Estimates, from a fitted model

Each compound, then its ML-estimated formation enthalpy [eV atom⁻¹]
Pd3P2 -0.54
YIr5 -0.27
Cs3Rb6LaPd3Br18 -1.60
Ca3FeNiO5 -2.52
AlF5 -2.60
Sb2Pt3 -0.43
B2Pd -0.13
Tm2Ru2S7 (Fd-3m) -1.30
NbPd4 -0.32
silver hydrogen fluoride -1.38
RbTcSe4 -0.63
cobalt trichloride -0.87
orthorhombic TbCuO3 (Pnma) -2.33
Pr21In2N11 -1.13
TbAuBr6 -1.15
orthorhombic BiS0.17Te0.83I (Pnma) -0.28
Co2.67Al0.33O4 -1.55
GdO2 -3.28
CaY2O4 -3.74
Pt0.067Ir0.603Se2 -0.37
CdZn2 -0.01
K2Li3Zr2F13 -3.64
Cs2AgLaCl6 -2.19
Ti0.78Zr0.22Sb -0.70